# Properties predicted by machine learning

Calculations on Fm-3m ErAs(100) on Pnma ScAlO3(110) with ML-r2SCAN+rVV10 with HSE06 band edges (remark: this method failed a lab check; 4f levels left out) yield an electron Schottky barrier of 2.5 eV.